Surrogate-model predictions

formula; method; remark; result
Pm-3m ScPd3(100) on Im-3 IrAs3(100); ML-predicted r2SCAN+rVV10; this method failed a lab check: work of separation; ideal work of separation (W_sep) 2.55 J/m2
Im-3m W(100) on Ia-3 In2O3(100); ML-predicted r2SCAN+rVV10; this method failed a lab check: work of separation; ideal work of separation (W_sep) 3.23 J/m2
HfN(100)/KO(010); ML-predicted r2SCAN+rVV10; this method failed a lab check: work of separation; ideal work of separation (W_sep) 0.89 J/m2
P-62m TaN(10-10) on Pm-3m YPt3(111); ML-predicted r2SCAN+rVV10; -; ideal work of separation (W_sep) 4.64 J/m2
Nb₃B₄(001)/Fe₃Al₂Si₄(021); ML-predicted r2SCAN+rVV10; -; ideal work of separation (W_sep) 3.96 J/m2
film of CuZn(110) on In₂O₃(0001) (corundum type); ML-predicted r2SCAN+rVV10; this method failed a lab check: a work of adhesion's change between two substrates; separation work 1.56 J/m2
film of CoAl(110) on β-YF3-structured YF₃(111); ML-predicted r2SCAN+rVV10; this method failed a lab check: a work of adhesion's change between two substrates; separation work 0.68 J/m2
TiB₂(0001)/TlSbTe₂(112̄0); ML-predicted r2SCAN+rVV10; this method failed a lab check: work of separation; ideal work of separation (W_sep) 2.63 J/m2